Output of a DFT surrogate:

TaNiS4O15 (space group No. 14), temperature: 300
functional: ML-DFT (r2SCAN)
directionally averaged lattice thermal conductivity κl at 300 K for a monoisotopic composition (Peierls–Boltzmann equation, r2SCAN): 1.0 W/m·K

Ba3Cd6I10 (space group No. 55)
functional: ML-r²SCAN+D4
directionally averaged lattice thermal conductivity κl at 300 K for a monoisotopic composition (Peierls–Boltzmann equation, r2SCAN): 0.30 W/m·K